# Learned estimates of DFT results for materials that may not exist (not calculations)

[ML-r²SCAN] amorphous Zr0.88Lu0.06Al0.06O0.93N0.673 (remark: a learned potential made the glass): static dielectric constant ε_0 = 27
[ML-r²SCAN] amorphous 61.4HfO2–25SiO2–8La2O3–5.7Ta2O5 (mol%) (remark: a learned potential made the glass): static dielectric constant ε_0 = 16
[ML-r²SCAN] amorphous Nb54Ta46 oxide (remark: a learned potential made the glass): static dielectric constant ε_0 = 22
[ML-r²SCAN] amorphous La0.49Zr0.26Ta0.25O1.611N0.179 (remark: a learned potential made the glass): static dielectric constant ε_0 = 24
[ML-r²SCAN] amorphous 43.9Ga2O3–43.2SnO2–12.9WO3 (mol%) (remark: a learned potential made the glass): static dielectric constant ε_0 = 13
[ML-r²SCAN] amorphous 43.6Bi2O3–27.4In2O3–29.1ZrO2 (mol%) (remark: a learned potential made the glass): static dielectric constant ε_0 = 23
[ML-r²SCAN] amorphous Hf0.55Zr0.45O0.8N0.8 (remark: a learned potential made the glass): static dielectric constant ε_0 = 27
[ML-r²SCAN] amorphous Sb16W17In11Se56 (remark: a learned potential made the glass): static dielectric constant ε_0 = 21
[ML-r²SCAN] amorphous Si0.5Ca0.35Al0.15O1.088N0.325 (remark: a learned potential made the glass): static dielectric constant ε_0 = 9
[ML-r²SCAN] amorphous Sn65Zn19Si16 oxide (remark: a learned potential made the glass): static dielectric constant ε_0 = 13
[ML-r²SCAN] amorphous Ti55Ge32Se13 oxide (remark: a learned potential made the glass): static dielectric constant ε_0 = 15
[ML-r²SCAN] amorphous 81.7ZnO–13.6SnO2–4.7Al2O3 (mol%) (remark: a learned potential made the glass): static dielectric constant ε_0 = 13